Formula; Space group; Method; B_0 [GPa]
La12Ga6C; R-3; ML-DFT (r2SCAN); 39.3
IrBi2O5; Immm; ML-r2SCAN+rVV10; 136